formula  symmetry  theory  remark  top zone-centre optical mode [cm-1]
HoFeBiO4F  P31m  ML-r²SCAN  without LO-TO splitting  655
AcSr2KSe4  P2/m  ML-r2SCAN+rVV10  without LO-TO splitting  174
Ba2CoTeO6  R3m  ML-r2SCAN+U  without LO-TO splitting  714
SrFeP4Pt3O15  C2/c  ML-r2SCAN+U  without LO-TO splitting  1223
BaHfBi2O6  R-3  ML-r2SCAN0  without LO-TO splitting  690
erbium niobate (ErNbO4)  Cc  ML-r²SCAN  without LO-TO splitting  821
Sr4O3F2  C2/m  ML-r²SCAN  without LO-TO splitting  439
NMoO4  I41md  ML-r2SCAN+U  without LO-TO splitting  1355
Cu10SrO6  Aea2  ML-r²SCAN  without LO-TO splitting  686
Mo2AcRbO8  P4/nnc  ML-r²SCAN  without LO-TO splitting  940
Zr3O3N2  Pmm2  ML-r2SCANh  without LO-TO splitting  762
In4BeSe7  C2  ML-HSEsol  without LO-TO splitting  509
URa2F8  C2/m  ML-r2SCAN+U  without LO-TO splitting  477
In6Ba2Se7  R3m  ML-r2SCAN+rVV10  without LO-TO splitting  220
NbLi3Se4  Pmn21  ML-r2SCAN+rVV10  without LO-TO splitting  405
copper diphosphide (CuP2)  Pa-3  ML-r²SCAN  without LO-TO splitting  457
Mg2S2O7  Fd-3m  ML-r²SCAN  without LO-TO splitting  1130
BiAgP2Se6  P312  ML-r²SCAN  without LO-TO splitting  466
Ga4La2O9  P4/mcc  ML-r²SCAN  without LO-TO splitting  806
AlInMgS4  I-4  ML-r²SCAN  without LO-TO splitting  439
Sr4GaNbO8  P21/c  ML-r²SCAN  without LO-TO splitting  813
Fe2RaSiSe2S3  P-1  ML-r²SCAN  without LO-TO splitting  517
Ni3Mn  Pm-3m  ML-r²SCAN  without LO-TO splitting  287
SrLaCuS3  Pnma  ML-r²SCAN  without LO-TO splitting  298